Values estimated by a neural network for known or invented materials:

GaSb/Cd₀.₆₈₇₅Mg₀.₃₁₂₅Se₀.₈₁₂₅Te₀.₁₈₇₅ heterostructure, pseudomorphic on InP(001) by ML-HSE06 with spin–orbit coupling (remark: this method failed a lab check) => hole barrier from the first layer into the second 1.53 eV
In0.1875Ga0.8125Sb/In0.5Al0.25Ga0.25As on GaSb(001) by ML-HSE06 with spin–orbit coupling (remark: this method failed a lab check) => hole barrier from the first layer into the second 0.61 eV
Si0.28125Ge0.71875/Al0.4375Ga0.5625As0.1875P0.8125 on In0.1875Ga0.8125P(001) by ML-HSE06 with spin–orbit coupling (remark: this method failed a lab check) => hole barrier from the first layer into the second 1.07 eV
Al₀.₅Ga₀.₅As₀.₁₂₅P₀.₈₇₅/GaAs₀.₀₆₂₅P₀.₈₇₅Sb₀.₀₆₂₅ heterostructure, pseudomorphic on GaAs(110) by ML-HSE06 with spin–orbit coupling (remark: this method failed a lab check) => hole barrier from the first layer into the second -0.41 eV
InP/AlAs₀.₁₂₅Sb₀.₈₇₅ heterostructure, pseudomorphic on In₀.₇₅Al₀.₂₅P(001) by ML-HSE06 with spin–orbit coupling (remark: this method failed a lab check) => hole barrier from the first layer into the second -0.88 eV
GaAs₀.₄₃₇₅P₀.₅₆₂₅/In₀.₀₆₂₅Al₀.₉₃₇₅As heterostructure, pseudomorphic on GaAs(001) by ML-HSE06 with spin–orbit coupling (remark: this method failed a lab check) => hole barrier from the first layer into the second 0.35 eV
GaAs/AlAs₀.₂₅Sb₀.₇₅ heterostructure, pseudomorphic on InP(001) by ML-HSE06 with spin–orbit coupling (remark: this method failed a lab check) => hole barrier from the first layer into the second -0.06 eV
In₀.₃₇₅Al₀.₆₂₅As₀.₈₇₅N₀.₁₂₅/In₀.₄₃₇₅Al₀.₅Ga₀.₀₆₂₅As heterostructure, pseudomorphic on InP(110) by ML-HSE06 with spin–orbit coupling (remark: this method failed a lab check) => hole barrier from the first layer into the second -0.04 eV
InAs/ZnS₀.₃₁₂₅Te₀.₆₈₇₅ heterostructure, pseudomorphic on GaSb(110) by ML-HSE06 with spin–orbit coupling (remark: this method failed a lab check) => hole barrier from the first layer into the second 0.19 eV
In₀.₂₅Al₀.₅Ga₀.₂₅As₀.₆₂₅Sb₀.₃₇₅/In₀.₈₇₅Al₀.₁₂₅P heterostructure, pseudomorphic on In₀.₈₁Al₀.₁₉As(001) by ML-HSE06 with spin–orbit coupling (remark: this method failed a lab check) => hole barrier from the first layer into the second 0.48 eV
In0.625Al0.1875Ga0.1875As/In0.125Al0.875As on GaAs(001) by ML-HSE06 with spin–orbit coupling (remark: this method failed a lab check) => hole barrier from the first layer into the second 0.53 eV
In0.625Al0.3125Ga0.0625P/Ge on GaAs(001) by ML-HSE06 with spin–orbit coupling (remark: this method failed a lab check) => hole barrier from the first layer into the second -1.11 eV